Machine-learning estimates, not calculations

## P63/mmc Be(0001) on P63/mmc MoSe2(0001)
estimated r2SCAN+rVV10 results
remark: this method failed a lab check: work of separation
work per unit area to separate the interface into two free surfaces: 0.38 J m⁻²

## hexagonal Ti3SiC2(0001)/hexagonal Y5Ge3(10-10) interface
estimated r2SCAN+rVV10 results
work per unit area to separate the interface into two free surfaces: 3.16 J m⁻²